Formula & Method & Wad (unrelaxed) [J/m2] \\
\hline
monolayer MoSi2N4 on Td-WTe2 & ML-r²SCAN+rVV10 & 0.26 \\
As (0001) contact to ML PtTe2 & ML-r²SCAN+rVV10 & 0.30 \\
Au (110) contact to ML HfS2 & ML-r²SCAN+rVV10 & 0.72 \\
monolayer MoTe2 on Pb(100) & ML-r²SCAN+rVV10 & 0.38 \\
Hf (0001) contact to ML WSSe (Se side down) & ML-r²SCAN+rVV10 & 1.66 \\
NbS2 contact to ML MoS2 & ML-r²SCAN+rVV10 & 0.32 \\
Ag (110) contact to ML SnSe & ML-r²SCAN+rVV10 & 0.95 \\
NbN (100) contact to ML GaTe & ML-r²SCAN+rVV10 & 0.86 \\